Machine-learning estimates, not calculations

{"compound": "Al2O3", "system": "diffusing N interstitials with charge +1, corundum", "method": "surrogate r2SCAN", "migration barrier [eV]": 2.49}
{"compound": "Ge", "system": "interstitial Hf [+1], diamond-cubic", "method": "ML-r2SCAN", "migration barrier [eV]": 1.77}
{"compound": "α-quartz SiO2", "system": "one Al atom in place of a host Si atom paired with Be substituting for Si at nearest-neighbour distance", "method": "surrogate HSE06", "remark": "shallow levels aren't counted", "location of ε(-1/-2) above the valence band edge [eV]": 3.2}
{"compound": "SiC", "space_group": "F-43m", "system": "Mn migration by the vacancy mechanism, 3C, on C's site, paired with a vacancy of C, charge +2", "method": "surrogate HSE06", "migration barrier [eV]": 5.77}
{"compound": "baddeleyite (ZrO2)", "system": "Cr_i-Cu_i pair", "method": "ML-HSE06", "fixed-charge binding energy for Cr_i(+2) + Cu_i(+1) → Cr_i–Cu_i(+3) [eV]": 0.08}
{"compound": "C", "space_group": "Fd-3m", "system": "In_C-Sn_C pair", "method": "ML-estimated HSE06", "remark": "shallow levels aren't counted", "location of ε(0/-1) above the valence band edge [eV]": 3.46}
{"compound": "monoclinic HfO2", "space_group": "P21/c", "system": "Na_Hf-O_i pair", "method": "ML-HSE06", "binding energy of the -5 complex [eV]": -0.66}
{"compound": "crystalline InGaZnO4, with Ga and Zn ordered in rows", "system": "Mg_Zn substitutional defect adjacent to a single P atom replacing Zn", "method": "ML-HSE06", "binding energy of the pair in charge state +3 [eV]": 0.08}
{"compound": "Y2O3", "system": "Ni interstitial in charge state +1, bixbyite", "method": "ML-r2SCAN", "migration barrier [eV]": 0.88}
{"compound": "zinc-blende BAs", "system": "Bi atom at an interstitial site in the +3 charge state", "method": "estimated HSE06", "migration barrier [eV]": 2.52}
{"compound": "hafnon (HfSiO4)", "system": "vacancy left by a missing Si atom in the first coordination shell of the Sr_Hf substitutional defect", "method": "ML-predicted HSE06", "binding energy of the complex formed via Sr_Hf(-2) + v_Si(-1) → Sr_Hf–v_Si(-3) [eV]": 0.18}
{"compound": "molybdenite (MoS2)", "space_group": "P63/mmc", "system": "single Cu interstitial next to Ga substituting for Mo", "method": "ML-estimated HSE06", "complex binding energy for total charge 0 [eV]": 0.74}
{"compound": "wurtzite GaN", "system": "Ca_Ga-Ge_Ga pair", "method": "estimated HSE06", "remark": "shallow levels aren't counted", "ε(+1/0) − E_V [eV]": 0.18}
{"compound": "wurtzite ZnO", "space_group": "P63mc", "system": "Li_i defect immediately neighbouring substitutional F on the O site", "method": "ML-predicted HSE06", "binding energy for F_O(+1) + Li_i(+1) → F_O–Li_i(+2) [eV]": -0.54}
{"compound": "β-Ga2O3", "system": "Mo atom occupying a Ga site next to Si on the Ga site", "method": "ML-estimated HSE06", "remark": "shallow levels aren't counted", "+4/+3 thermodynamic level below the CBM [eV]": 3.08}
{"compound": "Hf0.5Zr0.5O2 in hafnia's polar orthorhombic form, with Hf and Zr in alternate (001) planes", "system": "La_Hf-Fe_i complex", "method": "estimated HSE06", "remark": "shallow levels aren't counted", "E(-1/-3) − E_VBM [eV]": 5.32}
{"compound": "AlN", "space_group": "P63mc", "system": "migration of interstitial oxygen, wurtzite, charge +2", "method": "estimated HSE06", "kinetic barrier to long-range diffusion [eV]": 2.41}
{"compound": "bulk 2H-WSe2", "system": "B_W-V_Se complex", "method": "estimated HSE06", "remark": "shallow levels aren't counted", "+1/0 charge-state transition energy above the VBM [eV]": 0}
{"compound": "zinc-blende InP", "space_group": "F-43m", "system": "single Be atom replacing In adjacent to Ge occupying one In site", "method": "ML-predicted HSE06", "neutral-state association energy [eV]": 1.58}
{"compound": "wurtzite BeO", "system": "Re_Be-Sc_Be complex", "method": "ML-predicted HSE06", "complex binding energy, Re_Be(-3) + Sc_Be(-1) → Re_Be–Sc_Be(-4) [eV]": 0.53}
{"compound": "silicon", "system": "V_Si-Cr_i pair", "method": "ML-estimated HSE06", "association energy for v_Si(-1) + Cr_i(+1) → v_Si–Cr_i(0) [eV]": 2.44}
{"compound": "Cu", "space_group": "Fm-3m", "system": "S migration by the vacancy mechanism, fcc, on Cu's site, paired with a vacancy of Cu", "method": "surrogate r2SCAN", "migration barrier [eV]": 0.83}
{"compound": "zinc-blende GaP", "system": "Fe_i defect directly beside K substituting for Ga", "method": "estimated HSE06", "remark": "shallow levels aren't counted", "-1/-2 ionization level above the VBM [eV]": 1.92}